{"formula": "Ba2GaTaO6", "sg": "P63mc, no. 186", "xc": "ML-HSE06", "predicted Eg [eV]": 5.25}
{"formula": "Y2MgSnO6", "sg": "R3, no. 146", "xc": "ML-r2SCAN", "static dielectric constant κ": 13.5}
{"formula": "hexagonal WN(0001)/orthorhombic CaSc2O4(100) stack", "xc": "ML-r2SCAN+rVV10 with HSE06 band edges", "remark": "this method failed a lab check", "electron barrier height [eV]": 1.89}
{"formula": "LiCu2AgF8", "sg": "I422, no. 97", "xc": "ML-HSE06", "predicted Eg [eV]": 2.55}
{"formula": "O", "sg": "P63/mmc, no. 194", "case": "(11-22) slab", "xc": "ML-r2SCAN+D4", "E_surf [J/m^2]": 0.38}
{"formula": "SrScCuS3", "sg": "Cmcm, no. 63", "case": "Sr_Sc–Sc_Sr double antisite, charge: 0", "xc": "ML-r2SCAN", "defect formation energy E_form of a closely spaced antisite pair [eV]": 2.25}
{"formula": "Rb2Mo2O7", "sg": "P-1", "case": "(012) surface", "xc": "ML-PBEsol", "E_surf [J/m^2]": 0.17}
{"formula": "Cr3Si-type Ta3Pt", "case": "(310) slab", "xc": "ML-r2SCAN", "work function φ [eV]": 4.19}